Estimates for ideal, clean interfaces

[ML-r2SCAN+rVV10] Pt3Ge2 (001)/Cu2MgSiS4 (010) (remark: this method failed a lab check: work of separation): separation work = 0.56 J m-2
[ML-r2SCAN+rVV10] Pm-3m PdCu3(100) on Pnnm PtGe2(010): separation work = 2.83 J m-2
[ML-r2SCAN+rVV10] NdGa2 (10-11)/TbPO4 (110) (remark: this method failed a lab check: work of separation): separation work = 1.02 J m-2
[ML-r2SCAN+rVV10] P63/mmc BN(0001) on I-42d CaGeN2(110): separation work = 0.59 J m-2
[ML-r2SCAN+rVV10] P6322 Ni3N(0001) on Pnma Sr2Ge(010) (remark: this method failed a lab check: work of separation): separation work = 2.47 J m-2
[ML-r2SCAN+rVV10] Fm-3m ScS(100) on Pm-3n Nb3Pt(100): separation work = 2.35 J m-2
[ML-r2SCAN+rVV10] FeAs2 (001)/CsICl2 (01-12): separation work = 1.02 J m-2
[ML-r2SCAN+rVV10] Ni5Ge3 (100)/TbAs (100): separation work = 2.07 J m-2
[ML-r2SCAN+rVV10] Nb3Ge (100)/ZrSi (010): separation work = 3.93 J m-2
[ML-r2SCAN+rVV10] NbAs (001)/TiS2 (0001) (remark: this method failed a lab check: work of separation): separation work = 2.74 J m-2
[ML-r2SCAN+rVV10] NbB (001)/CuS (0001): separation work = 2.86 J m-2
[ML-r2SCAN+rVV10] Hf(0001) on B-ended Mo2B(001) (CuAl2 structure) (remark: this method has passed no lab check, and failed one on pairs that react): ideal work of separation (W_sep) = 4.78 J m-2
[ML-r2SCAN+rVV10] I4/mmm Pa(110) on Pm-3m VRh3(111): separation work = 4.84 J m-2
[ML-r2SCAN+rVV10] WSi2 (101)/Ta2C (01-11): separation work = 3.67 J m-2
[ML-r2SCAN+rVV10] TiSi (001)/fcc Co (111): separation work = 3.69 J m-2
[ML-r2SCAN+rVV10] V5Si3 (101)/LaZn5 (11-21): separation work = 3.5 J m-2
[ML-r2SCAN+rVV10] TaSi2 (10-10)/TiNiSn (110) (remark: this method failed a lab check: work of separation): separation work = 3.06 J m-2
[ML-r2SCAN+rVV10] VTc (110)/CuBS2 (103) (remark: this method failed a lab check: work of separation): separation work = 2.19 J m-2
[ML-r2SCAN+rVV10] Bi4Se3 (0001)/Ge4As2Te7 (0001) (remark: this method failed a lab check: work of separation): separation work = 0.37 J m-2
[ML-r2SCAN+rVV10] TiTe2 (0001)/LaVO4 (010) (remark: this method failed a lab check: work of separation): separation work = 0.25 J m-2
[ML-r2SCAN+rVV10] hexagonal NbN (10-12)/hexagonal CuAlO2 (10-10) (remark: this method failed a lab check: work of separation): separation work = 2.31 J m-2
[ML-r2SCAN+rVV10] Ru (0001)/β-gallia-structured Ga2O3 (010) interface (remark: this method failed a lab check: a work of adhesion's change between two substrates): ideal work of separation (W_sep) = 2.34 J m-2
[ML-r2SCAN+rVV10] RuO2 (100)/cubic TaN (100): separation work = 3.44 J m-2
[ML-r2SCAN+rVV10] Nb (100)/TaRu (111): separation work = 4.71 J m-2
[ML-r2SCAN+rVV10] cubic CdS (100)/LiH (100): separation work = 0.54 J m-2
[ML-r2SCAN+rVV10] Pm-3m VTc(111) on F-43m GaN(110) (remark: this method failed a lab check: work of separation): separation work = 3.12 J m-2
[ML-r2SCAN+rVV10] Pm-3m RbAu(100) on P4/nmm PrOI(001): separation work = 0.28 J m-2
[ML-r2SCAN+rVV10] Fm-3m Pb(100) on P4/mmm TiAl(110): separation work = 1.63 J m-2
[ML-r2SCAN+rVV10] HgPo (110)/Sn (100): separation work = 0.94 J m-2
[ML-r2SCAN+rVV10] Fm-3m Pt(111) on R-3m KPrS2(10-14) (remark: this method failed a lab check: work of separation): separation work = 1.35 J m-2
[ML-r2SCAN+rVV10] Fm-3m Au(111) on I4/mmm TiGa3(001): separation work = 2.77 J m-2
[ML-r2SCAN+rVV10] NiB (010)/YSF (10-10) (remark: this method failed a lab check: work of separation): separation work = 0.57 J m-2